Neural-network predictions:

Br₂Nd₂O₇Ta₂ (#12)
functional: ML-r2SCAN
static εr: 23.0

Ba₃CdO₉Pu₂ (#164)
functional: ML-r2SCAN
static εr: 24.7

GeHgNa₂S₄ (#82)
functional: ML-HSEsol
static εr: 9.5

Sb₂Te₄Zn₅ (#136)
functional: ML-r2SCAN and r2SCAN+rVV10
static εr: 13.2

Al₈HgIn₈Mg₇S₃₂ (#1)
functional: ML-r2SCAN and r2SCAN+rVV10
static εr: 8.4

NaMg2InTe4 (P21/m)
functional: ML-HSEsol
static εr: 11.5

B₃Ba₂O₉ScZn (#15)
functional: ML-r2SCAN and HSE06
static εr: 10.7

Ni2ZrO5 (R-3m)
functional: ML-HSE06
static εr: 14.9

O₈Rb₂Se₂Sr (#166)
functional: ML-r2SCAN
static εr: 9.7

Ba₂Ge₄O₁₃Y₂ (#2)
functional: ML-HSE06
static εr: 10.6

As₅La₃O₁₂ (#217)
functional: ML-r2SCAN
static εr: 12.9

O₃U (#167)
functional: ML-HSE06
static εr: 20.7